{"formula": "Co8Sn", "sg": "No. 139", "xc": "ML-r2SCAN", "predicted band gap [eV]": 0.00}
{"formula": "CaMn2Cu3P4", "sg": "C2", "xc": "ML-r2SCAN", "ωp [eV]": 1.76}